According to ML-HSE06 on a learned potential's paths, migration of the germanium vacancy in orthorhombic Ge2MgSiS4 (Pmn21) (ion charge: 1, path: the easiest) has a migration barrier of 0.85 eV.

At the ML-HSE06 on a learned potential's paths level, migration of the cadmium vacancy in tetragonal CdCuO2 (P4/mmm) (ion charge: 2, path: the easiest) shows a migration barrier of 1.04 eV.

At the ML-r²SCAN on a learned potential's paths level, migration of the sodium vacancy in rhombohedral Na4TaNb3O12 (R3) (ion charge: 1, path: the easiest) shows a migration barrier of 1.08 eV.

At the ML-r²SCAN on a learned potential's paths level, cobalt interstitial migration in tetragonal Co3GaRu2 (P4/mmm) (path: the easiest) shows a migration barrier of 0.52 eV.

At the ML-r²SCAN on a learned potential's paths level, migration of the ruthenium vacancy in cubic Ru3Co (Fm-3m) (path: the easiest) shows a migration barrier of 1.78 eV.

At the ML-r²SCAN on a learned potential's paths level, carbon interstitial migration in hexagonal Ge4As2C9 (P-6) (path: the easiest) shows a migration barrier of 0.93 eV.

According to ML-r²SCAN on a learned potential's paths, Rb migration by the vacancy mechanism in RbVS3 (Cmc21) (charge: 2, path: the easiest) has a migration barrier of 0.60 eV.

At the ML-HSE06 on a learned potential's paths level, potassium interstitial migration in monoclinic K6NbSbW2O14 (C2/m) (ion charge: 1, path: the easiest) shows a migration barrier of 0.31 eV.

According to ML-HSE06 on a learned potential's paths, Se migration by the interstitial mechanism in As2Se3 (Pnma) (path: the easiest) has a migration barrier of 0.35 eV.

According to ML-r²SCAN on a learned potential's paths, N migration by the vacancy mechanism in BMoN (P4/nmm) (path: the easiest) has a migration barrier of 2.93 eV.

According to ML-r²SCAN on a learned potential's paths, migration of the tellurium vacancy in orthorhombic NbPTe (Immm) (path: the easiest) has a migration barrier of 1.25 eV.

At the ML-HSE06 on a learned potential's paths level, migration of the oxygen vacancy in B-type Ho2O3 (ion charge: 1, path: the easiest) shows a migration barrier of 0.58 eV.

At the ML-r²SCAN on a learned potential's paths level, Pa migration by the vacancy mechanism in PaPuO6 (I4/m) (charge: 1, path: the easiest) shows a migration barrier of 2.78 eV.

At the ML-HSE06 on a learned potential's paths level, migration of the carbon vacancy in monoclinic CsC4O3N2H4Br (P21/c) (ion charge: 1, path: the easiest) shows a migration barrier of 0.96 eV.

According to ML-r²SCAN on a learned potential's paths, rhodium interstitial migration in hexagonal YRh2C (P6222) (path: the easiest) has a migration barrier of 0.54 eV.

According to ML-r²SCAN+U on a learned potential's paths, Ba migration by the vacancy mechanism in BaMo(PO4)2 (P-1) (charge: 2, path: the easiest) has a migration barrier of 1.75 eV.

At the ML-r²SCAN on a learned potential's paths level, phosphorus interstitial migration in cubic CoP2 (Fm-3m) (path: the easiest) shows a migration barrier of 0.95 eV.

At the ML-r²SCAN on a learned potential's paths level, F migration by the vacancy mechanism in Sr3La(SiN2)2F5 (Cm) (charge: -1, path: the easiest) shows a migration barrier of 0.70 eV.

At the ML-HSE06 on a learned potential's paths level, Zn migration by the vacancy mechanism in ZnGeN2 (Pna21) (charge: 2, path: the easiest) shows a migration barrier of 1.21 eV.

According to ML-r²SCAN on a learned potential's paths, migration of the calcium vacancy in tetragonal CaRh2Cu2 (I4/mmm) (path: the easiest) has a migration barrier of 1.35 eV.

At the ML-r²SCAN on a learned potential's paths level, migration of the oxygen vacancy in triclinic C16H15N3O3S (P-1) (ion charge: -2, path: the easiest) shows a migration barrier of 1.04 eV.

At the ML-r²SCAN+rVV10 on a learned potential's paths level, migration of the selenium vacancy in orthorhombic Gd2USe5 (Pnma) (ion charge: 2, path: the easiest) shows a migration barrier of 0.66 eV.

At the ML-r²SCAN+rVV10 on a learned potential's paths level, arsenic interstitial migration in tetragonal Al2SbAs (P-4m2) (path: the easiest) shows a migration barrier of 0.84 eV.

At the ML-r²SCAN on a learned potential's paths level, Ta migration by the vacancy mechanism in Ta3Sn (Pm-3n) (path: the easiest) shows a migration barrier of 1.02 eV.